{"formula": "BaAg5(11-21) [P6/mmm] contact on KTbS2(10-14) [R-3m]", "xc": "ML-r2SCAN+rVV10 with HSE06 band edges", "remark": "this method failed a lab check; 4f levels left out", "n-type Schottky barrier [eV]": 0.65}
{"formula": "Ti(0001) [P63/mmc] contact on CdF2(110) [Fm-3m], lattice match 3", "xc": "ML-r2SCAN+rVV10 with HSE06 band edges", "remark": "this method failed a lab check", "n-type Schottky barrier [eV]": 0.01}
{"formula": "CoGa(110) [Pm-3m] contact on CdO(100) [Fm-3m]", "xc": "ML-r2SCAN+rVV10 with HSE06 band edges", "remark": "this method failed a lab check", "n-type Schottky barrier [eV]": -0.92}
{"formula": "LaGa2(10-11) [P6/mmm] contact on GeSb2Te4(0001) [R-3m], lattice match 2", "xc": "ML-r2SCAN+rVV10 with HSE06 band edges", "remark": "this method failed a lab check", "n-type Schottky barrier [eV]": -0.13}
{"formula": "Hf5Al3N(10-10) [P63/mcm] contact on Mg2Si(111) [Fm-3m]", "xc": "ML-r2SCAN+rVV10 with HSE06 band edges", "remark": "this method failed a lab check", "n-type Schottky barrier [eV]": -0.02}
{"formula": "Pt2Si(100) [I4/mmm] contact on HgCdTe2(001) [P-4m2] [zincblende (100)]", "xc": "ML-r2SCAN+rVV10 with HSE06 band edges", "remark": "this method failed a lab check", "n-type Schottky barrier [eV]": -0.16}
{"formula": "Cu3Al(100) [Pmmn] contact on TaRuSb(100) [F-43m]", "xc": "ML-r2SCAN+rVV10 with HSE06 band edges", "remark": "this method failed a lab check", "n-type Schottky barrier [eV]": 0.47}
{"formula": "MgAu(111) [Pm-3m] contact on InSe(0001) [R3m]", "xc": "ML-r2SCAN+rVV10 with HSE06 band edges", "remark": "this method failed a lab check", "n-type Schottky barrier [eV]": -0.21}
{"formula": "Fm-3m NiSi2(110) on Fm-3m PbS(100)", "xc": "ML-r2SCAN+rVV10 with HSE06 band edges", "remark": "this method failed a lab check", "n-type Schottky barrier [eV]": 0.01}
{"formula": "P63/mmc Ti2InN(0001) on P4/mmm Ca3BN3(110)", "xc": "ML-r2SCAN+rVV10 with HSE06 band edges", "remark": "this method failed a lab check", "n-type Schottky barrier [eV]": -0.03}
{"formula": "TiC(100) [Fm-3m] contact on ZnPdF6(0001) [R-3]", "xc": "ML-r2SCAN+rVV10 with HSE06 band edges", "remark": "this method failed a lab check", "n-type Schottky barrier [eV]": 0.63}
{"formula": "V(110) [Im-3m] contact on CrN(100) [Fm-3m]", "xc": "ML-r2SCAN+rVV10 with HSE06 band edges", "remark": "this method failed a lab check", "n-type Schottky barrier [eV]": 0.32}
{"formula": "P-3m1 SiTe2(0001) on F-43m BeS(110)", "xc": "ML-r2SCAN+rVV10 with HSE06 band edges", "remark": "this method failed a lab check", "n-type Schottky barrier [eV]": 1.85}
{"formula": "V(111) [Im-3m] contact on BaZnO2(0001) [P3121]", "xc": "ML-r2SCAN+rVV10 with HSE06 band edges", "remark": "this method failed a lab check", "n-type Schottky barrier [eV]": 0.43}
{"formula": "P-6m2 NbN(10-10) on Pnnm CoP2(101)", "xc": "ML-r2SCAN+rVV10 with HSE06 band edges", "remark": "this method failed a lab check", "n-type Schottky barrier [eV]": 0.33}
{"formula": "Fm-3m TiN(100) on F-43m InSb(110)", "xc": "ML-r2SCAN+rVV10 with HSE06 band edges", "remark": "this method failed a lab check", "n-type Schottky barrier [eV]": -0.06}
{"formula": "Pm-3m YPt3(100) on I-42m Cu2ZnSiTe4(001)", "xc": "ML-r2SCAN+rVV10 with HSE06 band edges", "remark": "this method failed a lab check", "n-type Schottky barrier [eV]": 0.55}
{"formula": "LaRh(001) [Cmcm] contact on CaSnF6(01-12) [R-3]", "xc": "ML-r2SCAN+rVV10 with HSE06 band edges", "remark": "this method failed a lab check", "n-type Schottky barrier [eV]": 0.49}
{"formula": "MoP(10-10) [P-6m2] contact on CdTe(110) [F-43m]", "xc": "ML-r2SCAN+rVV10 with HSE06 band edges", "remark": "this method failed a lab check", "n-type Schottky barrier [eV]": 0.27}
{"formula": "TiN(100) [Fm-3m] contact on NaN3(11-20) [R-3m]", "xc": "ML-r2SCAN+rVV10 with HSE06 band edges", "remark": "this method failed a lab check", "n-type Schottky barrier [eV]": 1.20}
{"formula": "PdCoO2(0001) [R-3m] contact on BP(110) [F-43m]", "xc": "ML-r2SCAN+rVV10 with HSE06 band edges", "remark": "this method failed a lab check", "n-type Schottky barrier [eV]": 1.38}
{"formula": "P21212 Pd7Se4(010) on P63/m Si3N4(10-10)", "xc": "ML-r2SCAN+rVV10 with HSE06 band edges", "remark": "this method failed a lab check", "n-type Schottky barrier [eV]": 4.20}
{"formula": "Ta6S(10-1) [C2/c] contact on MoS2(0001) [P63/mmc]", "xc": "ML-r2SCAN+rVV10 with HSE06 band edges", "remark": "this method failed a lab check", "n-type Schottky barrier [eV]": 0.60}
{"formula": "FeCo(110) [Pm-3m] contact on AlSb(100) [F-43m]", "xc": "ML-r2SCAN+rVV10 with HSE06 band edges", "remark": "this method failed a lab check", "n-type Schottky barrier [eV]": 1.20}
{"formula": "TiN(100) [Fm-3m] contact on LiH(100) [Fm-3m]", "xc": "ML-r2SCAN+rVV10 with HSE06 band edges", "remark": "this method failed a lab check", "n-type Schottky barrier [eV]": 1.01}
{"formula": "P63/mmc Ti2AlC(0001) on Imma Ca3GeO(110)", "xc": "ML-r2SCAN+rVV10 with HSE06 band edges", "remark": "this method failed a lab check", "n-type Schottky barrier [eV]": 0.59}
{"formula": "P6/mmm CoSn(10-10) on Pnma SrV2O6(100)", "xc": "ML-r2SCAN+rVV10 with HSE06 band edges", "remark": "this method failed a lab check", "n-type Schottky barrier [eV]": 0.49}
{"formula": "LaMg2(111) [Fd-3m] contact on AlSb(111)B [F-43m]", "xc": "ML-r2SCAN+rVV10 with HSE06 band edges", "remark": "this method failed a lab check", "n-type Schottky barrier [eV]": 0.80}
{"formula": "PaN(110) [Fm-3m] contact on BN(0001) [P63/mmc]", "xc": "ML-r2SCAN+rVV10 with HSE06 band edges", "remark": "this method failed a lab check", "n-type Schottky barrier [eV]": 1.15}
{"formula": "MoSi2(001) [I4/mmm] contact on Li2ZrF6(10-10) [P-31m]", "xc": "ML-r2SCAN+rVV10 with HSE06 band edges", "remark": "this method failed a lab check", "n-type Schottky barrier [eV]": 2.52}
{"formula": "TaP(101) [I41md] contact on Ba2ZrS4(001) [I4/mmm]", "xc": "ML-r2SCAN+rVV10 with HSE06 band edges", "remark": "this method failed a lab check", "n-type Schottky barrier [eV]": -0.69}
{"formula": "Al(100) [Fm-3m] contact on CsBr(110) [Pm-3m]", "xc": "ML-r2SCAN+rVV10 with HSE06 band edges", "remark": "this method failed a lab check", "n-type Schottky barrier [eV]": 2.82}